A fitted model's guesses for materials that may not exist (not simulated directly)

PdSb₃₂O₄₇ (space group P1, no. 1) was studied in ML-r2SCAN, where its universal anisotropy index equals 1.17.